Crystal & Functional & Remark & Schottky barrier height for electrons [eV] \\
\hline
monolayer PbI2 on Re(0001) & ML-r2SCAN+rVV10 with HSE06 band edges & this method failed a lab check & -0.09 \\
1L-SnS/Mo(111) & ML-r2SCAN+rVV10 with HSE06 band edges & this method failed a lab check & 0.75 \\